Estimates for ideal, clean interfaces

compound	functional	remark	result
interface between Ga(010) and ZnO(112̄0)	ML-predicted r2SCAN+rVV10	this method failed a lab check: a work of adhesion's change between two substrates	reversible work per unit area to separate the interface into two free surfaces 1.38 J/m^2
MAX-phase Ti₂AlN(0001) covered by hexagonal FeSn(0001)	ML-predicted r2SCAN+rVV10	-	work per unit area to separate the interface into two free surfaces 4.38 J/m^2
tetragonal AgInSe₂(110) covered by cubic SnF₃(110)	ML-predicted r2SCAN+rVV10	-	work per unit area to separate the interface into two free surfaces 0.33 J/m^2
rhombohedral CsGeI₃(112̄0) covered by monoclinic TaSb₂(101̄)	ML-predicted r2SCAN+rVV10	this method failed a lab check: work of separation	work per unit area to separate the interface into two free surfaces 0.34 J/m^2
cubic HfW₂(100) covered by cubic SrHg(100)	ML-predicted r2SCAN+rVV10	-	work per unit area to separate the interface into two free surfaces 2.83 J/m^2
rock-salt KF(100) covered by orthorhombic Bi₂GeO₅(110)	ML-predicted r2SCAN+rVV10	-	work per unit area to separate the interface into two free surfaces 0.41 J/m^2
orthorhombic AlGaN₂(010) [wurtzite (10-10)] covered by fcc Cu(100)	ML-predicted r2SCAN+rVV10	this method failed a lab check: work of separation	work per unit area to separate the interface into two free surfaces 2.1 J/m^2
trigonal CaZn₂P₂(0001) covered by rhombohedral TlErS₂(0001)	ML-predicted r2SCAN+rVV10	-	work per unit area to separate the interface into two free surfaces 0.33 J/m^2